Calculated results with some random noise added

| Formula | System | Functional | Remark | Result |
|---|---|---|---|---|
| monoclinic HfO2 | Zr(Hf)–Lu(Hf) center | approximate DFT-HSE06 | - | trap depth E_c − E_t (0/−1) 5.13 eV |
| AlN | interstitial In diffusion, triply positive | approximate DFT-HSE06 | r2SCAN's barrier changed by +0.38 eV from the smaller supercell to the larger, so it may not be converged in the cell's size; In r2SCAN a form with the displaced host atom further from the guest, or the host further rearranged, lies up to 0.3 eV below the lowest compact form | E_m in the (0 0 1) plane 1.94 eV |
| α-quartz SiO2 | Zr(Si)–S(O) center | approximate DFT-HSE06 | some electrons of S_O–Zr_Si(-2) may be the host's own | trap level E_t − E_v (−1/−2) 7.61 eV |
| Si | Sb(Si)–Au(Si) center | approximate DFT-HSE06 | - | binding energy of the complex for neutral pair from neutral constituents (> 0 is attractive) 0.78 eV |